Estimates, from a fitted model

Columns: ML-estimated band gap [eV]; ML-estimated thermal conductivity [W/mK]; ML-estimated melting point [kelvin]
CuGa₀.₆₈In₀.₃₂Te₂, 1.2, 3.45, 1056
BiCu₂O₂(NO₄), 2.2, 1.49, 917
NdDy₃S₆, 2.3, 1.48, 1914
NaPrS₂ (No. 166), 3.4, 2.56, 1760
Gd2CuMnO6, 1.3, 2.66, 1774
MgGeAg2SeS3, 2.4, 0.473, 1120
Ca0.1Sr0.1In2.4Ag0.4S4, 1.9, 1.64, 1259
Cs2Zr0.95Hf0.05Cu3Te4, 1.4, 0.73, 1280
Zn2La2O5, 4.1, 2.80, 1839
Er₀.₉Mn₁.₁O₃, 1.3, 3.14, 2087
MgIn₄As₄S, 0.9, 4.83, 1297
Cd₀.₉Hg₀.₁O, 2.2, 3.47, 1433
CaS₀.₇₁Se₀.₂₉ (No. 225), 4.2, 8.6, 2475
Tl₀.₉₆Na₀.₀₄S₂, 1.9, 0.67, 680
CoSbO₄, 1.9, 16.5, 1657
P₉Pb₇S₂₀, 2.2, 0.96, 873
K₂YCrGeSe₆, 1.4, 0.86, 1181
OsAsSe₀.₅S₀.₅, 1.1, 9.6, 1629
Mn₂PClO₃.₇Se₀.₃, 4.7, 1.85, 1393
Ca₂NaI₀.₉₈Cl₀.₀₂O₆, 3.6, 2.21, 1620
ZnHfO3, 5.1, 4.88, 2043
Al₁.₇₂Ga₀.₂₈O₃, 8.0, 11.3, 2021
Sr₃Se₂.₈₈S₀.₁₂ClO₈, 4.5, 1.40, 1205
K₂.₅Rb₀.₅ScMo₃O₁₂ (No. 29), 3.5, 1.47, 1214